Estimated by a model fitted to DFT

Task: estimate the estimated HSE06 result for Cd on Zr's site next to Hf on Zr's site in HfZrO4 in Pc (an ordered alloy).
Answer: binding energy (positive if they attract) (Cd_Zr(-1) + Hf_Zr(0) → Cd_Zr–Hf_Zr(-1)) 0.09 eV

Q: What does ML-predicted HSE06 give for P on Al's site next to Ti on Al's site in α-Al2O3 in R-3c?
A: The binding energy (positive if they attract) (between neutral defects) is 0.71 eV.

Task: estimate the surrogate HSE06 result for Mo substituting for B neighboring Zn substituting for B in zinc blende boron monoarsenide.
Answer: binding energy (positive if they attract) (Fermi level at the valence band's top) 0.92 eV

Q: What does surrogate HSE06 give for Au substituting for Si neighboring Mg substituting for C in 4H-carborundum?
A: The binding energy (positive if they attract) (Fermi level at the conduction band's bottom) is -0.69 eV.

Q: What does estimated HSE06 give for Mg on Ge's site next to Na on Ge's site in zinc-blende SiGe in F-43m (an ordered alloy)?
A: The binding energy (positive if they attract) (between neutral defects) is 1.14 eV.

Q: What does ML-predicted HSE06 give for C substituting for N neighboring Sc substituting for B in hexagonal boron nitride?
A: The binding energy (positive if they attract) (Fermi level at mid-gap) is 0.07 eV.

Task: estimate the ML-predicted HSE06 result for Ca on Sn's site next to Te on O's site in rutile SnO2 in P42/mnm.
Answer: binding energy (positive if they attract) (Ca_Sn(0) + Te_O(+2) → Ca_Sn–Te_O(+2)) 3.96 eV

Q: What does surrogate HSE06 give for Ag substituting for Zn neighboring Be substituting for Zn in zinc monoxide?
A: The binding energy (positive if they attract) (Ag_Zn(+1) + Be_Zn(0) → Ag_Zn–Be_Zn(+1)) is 0.32 eV.

Task: estimate the estimated HSE06 result for Te substituting for O neighboring a vanadium interstitial in hexagonal lanthanum sesquioxide.
Answer: binding energy (positive if they attract) (Te_O(0) + vanadium_i(-1) → Te_O–vanadium_i(-1)) 0.75 eV

Task: estimate the ML-HSE06 result for Mn substituting for Ga neighboring Si substituting for Ga in beta-gallium sesquioxide.
Answer: binding energy (positive if they attract) (Mn_Ga(+1) + Si_Ga(+1) → Mn_Ga–Si_Ga(+2)) -0.28 eV

Task: estimate the ML-predicted HSE06 result for As substituting for O neighboring Ta substituting for Ge in argutite (germanium(IV) oxide).
Answer: binding energy (positive if they attract) (As_O(-1) + Ta_Ge(+1) → As_O–Ta_Ge(0)) 0.49 eV

Task: estimate the ML-HSE06 result for Ga substituting for O neighboring Ti substituting for Sc in C-type scandium sesquioxide.
Answer: binding energy (positive if they attract) (Ga_O(-2) + Ti_Sc(-1) → Ga_O–Ti_Sc(-3)) 0.78 eV